Within ML-DFT-r2SCAN, cubic RhCoZn2 (#225) is found to have a C12 of 144 GPa. monoclinic FrLiF2 (#15) was studied in ML-DFT-HSE06, where its predicted Eg^dir equals 7.70 eV. Within ML-DFT-r2SCAN, Ac2CoN2 (I4/mmm) is found to have a C33 of 208 GPa. trigonal MgBPO5 (#154) was studied in ML-DFT-r2SCAN, where its in-plane (ab) electron effective mass equals 0.54 m0. Within ML-r²SCAN+rVV10, monoclinic CdHSF (#7) is found to have an atomization energy per atom of 3.04 eV atom⁻¹. monoclinic KNa2TlI4 (#10) was studied in ML-r²SCAN with spin–orbit coupling, where its conduction-band spin-splitting coefficient α equals 0.0000 eV Å. Cd on S's site in MgCdZn2S4 (I-4) (in the growth that favours it most) was studied in ML-r²SCAN with HSE06 band edges (remark: further charges may be stable), where its defect formation energy at the valence band maximum (q = 0) equals 3.22 eV. Within ML-r²SCAN+U shifted to the HSE06 gap, monoclinic KVP2O7 (#14) is found to have a predicted excess of the optical onset over the energy gap of 0.095 eV.